Machine-learning estimates, not calculations

formula & space group & system & theory & result \\
\hline
BeO & P63mc & vacancy-mediated fluorine diffusion, wurtzite, on O's site, paired with a vacancy of O, charge +3 & ML-r2SCAN & rate-limiting migration barrier 1.87 eV \\
4H-SiC & - & S_Si + V_Si complex carrying total charge +2 & estimated HSE06 & diffusion barrier 6.31 eV \\
zinc-blende GaAs & - & diffusing S interstitials [+1] & ML-r2SCAN & rate-limiting migration barrier 1.02 eV \\
TiC & Fm-3m & germanium hopping via vacancies, rock-salt, on C's site, paired with a vacancy of C & ML-r2SCAN & diffusion barrier 5.1 eV \\
ZrSiO4 & I41/amd & Sn(i) with charge 0, zircon-type & ML-HSE06 & migration barrier 0.37 eV \\
orthorhombic YF3 & - & interstitial Pd atoms in charge state 0 & estimated HSE06 & diffusion barrier 0.77 eV \\
CdTe & F-43m & vanadium migration by the interstitial mechanism, zinc-blende, charge +1 & ML-estimated HSE06 & migration barrier 0.77 eV \\
HfZrO4 & Pc & diffusing Ta interstitials carrying total charge 0, ordered ferroelectric & surrogate r2SCAN & long-range migration barrier 1.94 eV \\
LiTaO3 & R3c & +3 state of mobile interstitial Ni, rhombohedral & ML-estimated r2SCAN & hopping barrier for long-range diffusion 2.12 eV \\
In2O3 & - & substitutional As on the O sublattice diffusing with a O vacancy, q = +1, bixbyite & ML-estimated r2SCAN & migration barrier 2.34 eV \\
ZnO & P63mc & In migration by the vacancy mechanism, wurtzite, on Zn's site, paired with a vacancy of Zn, charge -1 & ML-predicted HSE06 & rate-limiting migration barrier 1.26 eV \\
Sc2O3 & Ia-3 & +2 state of Ge atom at an interstitial site, bixbyite & ML-predicted r2SCAN & activation energy for migration 1.65 eV \\
InGaZnO4 & P2/m & Se interstitial with charge +4, ordered crystalline & estimated r2SCAN & hopping barrier for long-range diffusion 1.71 eV \\
C & Fd-3m & Hf_C with a neighbouring V_C [-2], diamond-cubic & ML-predicted r2SCAN & migration energy 8.43 eV \\
zinc-blende ZnSe & - & interstitial Sb atom, q = +1 & estimated HSE06 & rate-limiting migration barrier 0.63 eV \\
tetragonal ZrO2 & - & W interstitial in the +6 charge state & surrogate r2SCAN & migration barrier 3.03 eV \\
TaN & P-6m2 & Sc migration by the vacancy mechanism, WC-type, on Ta's site, paired with a vacancy of Ta & estimated r2SCAN & diffusion barrier 3.71 eV \\
Si2N2O & Cmc21 & migration of interstitial Co, orthorhombic, charge -1 & surrogate r2SCAN & migration barrier 0.58 eV \\
bulk 2H-MoS2 & - & -2 state of O interstitial & ML-predicted r2SCAN & migration barrier 1.51 eV \\
wurtzite AlN & - & Ag interstitial, q = +2 & estimated r2SCAN & migration barrier 1 eV \\
Co & P63/mmc & Br on the Co site paired with a Co vacancy, hcp & estimated r2SCAN & migration barrier 0.89 eV \\
zinc-blende GaSb & - & mobile interstitial Lu with charge +3 & ML-estimated r2SCAN & migration barrier 1.41 eV \\
HfO2 & Pca21 & N hopping via vacancies, polar orthorhombic, on O's site, paired with a vacancy of O, charge -1 & surrogate HSE06 & diffusion barrier 2.71 eV \\
hafnon, HfSiO4 & - & Te_O with a neighbouring V_O with charge +2 & ML-estimated r2SCAN & activation energy for migration 3.54 eV \\
silicon & - & C on Si moving with a neighbouring V_Si carrying total charge 0 & estimated HSE06 & kinetic barrier to long-range diffusion 2.74 eV \\
CaF2 & - & N_i [+3], fluorite-type & ML-predicted r2SCAN & migration barrier 1.02 eV \\
zinc-blende AlAs & - & Ta atom at an interstitial site [+2] & ML-estimated r2SCAN & migration energy 1.8 eV \\
MgO & Fm-3m & Ge_i [+4], rock-salt & estimated HSE06 & long-range migration barrier 2.39 eV \\
ZnS & - & S-site N with an adjacent S vacancy, q = +1, zinc-blende & estimated r2SCAN & long-range migration barrier 2.05 eV \\
zinc-blende BAs & - & Au interstitial with charge -1 & ML-estimated r2SCAN & migration energy 1.32 eV \\
ZrN & - & Ga_Zr bound to a nearest-neighbour Zr vacancy, rock-salt & ML-r2SCAN & long-range migration barrier 3.69 eV \\
Y3Al5O12 & Ia-3d & S migration by the vacancy mechanism, garnet, on O's site, paired with a vacancy of O, charge +2 & ML-predicted HSE06 & rate-limiting migration barrier 1.7 eV \\